Surrogate-model predictions for materials that may not exist (not calculations)

ML-r2SCAN run on a-Hf0.76Sc0.24O1.88 (remark: a learned potential made the glass) finished: εs = 19.6
ML-HSE06 run on tetragonal Y2Sn2Pd (P4/mbm) finished: predicted band gap Eg = 0.00 eV
an ML model of the study of adsorption in HSE06 (starting from r2SCAN's structures) run on tetragonal TiMnZnGa(210) (P4/mmm) finished: ΔE_ads(NH3) at the HSE06 level = -0.99 eV
ML-r2SCAN+rVV10 run on trigonal calcium telluride (CaTe) (P3221), (10-12) slab, from the bulk band edges finished: VBM depth below vacuum = 4.75 eV
ML-r2SCAN with HSE06's shift run on a-Ga26Te74 (remark: a learned potential made the glass; this method failed a lab check) finished: predicted optical band gap (Tauc) = 0.73 eV
ML-HSE06 run on tetragonal Na2BaTa2O7 (I4/mmm) finished: predicted band gap Eg = 3.55 eV
ML-r2SCAN run on Cd2SbTe3 (I4/mmm), (001) surface finished: E_surf = 0.19 J/m²
ML-r2SCAN+rVV10 with HSE06 band edges run on monolayer BiOI on Pt(110) (remark: this method failed a lab check) finished: electron barrier height = -0.31 eV
ML-r2SCAN+U+rVV10 run on orthorhombic LiInI3Br (P212121) finished: electron effective mass = 0.85 m_0
ML-HSE06+SOC run on Al0.8125Ga0.1875As0.6875P0.3125–In0.3125Al0.3125Ga0.375As heterointerface, (110) orientation, at the in-plane lattice constant of GaAs (remark: this method failed a lab check) finished: conduction band offset Ec(In0.3125Al0.3125Ga0.375As) − Ec(Al0.8125Ga0.1875As0.6875P0.3125) = -0.06 eV
ML-r2SCAN run on hexagonal DyCd2 (P6/mmm), neutral vacant Dy site, Dy-rich limit finished: formation energy = 2.20 eV
ML-HSE06 run on monoclinic Rb3Li3Pa3Ge2Br22 (P2) finished: predicted band gap Eg = 2.07 eV
ML-r2SCAN+rVV10 with HSE06 band edges run on tetragonal Ca4Sb2O (I4/mmm), Mn substitutional on Sb (remark: further charges may be stable) finished: E(+/0) - E_VBM = 0.48 eV
ML-r2SCAN run on crystalline ZrTiC2 on amorphous SiO2 (remark: a learned potential made the glass; this method failed a lab check) finished: WF_eff = 4.36 eV
ML-r2SCAN run on Y3CdBi10BrO20 (P21/c), temperature: 300 finished: directionally averaged lattice thermal conductivity κl at room temperature for a monoisotopic composition (Peierls–Boltzmann equation, r2SCAN) = 1.62 W m⁻¹ K⁻¹
ML-r2SCAN run on tetragonal Zn4Co15Sn (P4/mmm) finished: plasma frequency ωp = 4.86 eV